Surrogate-model predictions

According to estimated HSE06, Re on In's site next to interstitial Co in bixbyite In2O3 has a binding energy when E_F lies at the host's own trapped hole's level of -3.69 eV. At the surrogate HSE06 level, an extra Cr atom between lattice sites and C at an interstitial site on neighbouring sites in α-Al2O3 shows a complex binding energy for total charge +6 of -2.15 eV. At the estimated HSE06 level, the In_Hf-P_O complex in monoclinic HfO2 (remark: shallow levels aren't counted) shows a transition level above valence band (+4/+2) of 2.17 eV. According to ML-HSE06, the 1NN complex of Cu occupying one Si site with the O_i defect in orthorhombic Si2N2O (remark: shallow levels aren't counted) has a E(0/-1) − E_VBM of 1.36 eV.